# Neural-network predictions for materials that may not exist (not simulated directly)

amorphous Sc2Hf2O7 on 4H-SiC; ML-r²SCAN with hybrid band edges (remark: a learned potential made the glass; this method failed a lab check); electron barrier: 0.7 eV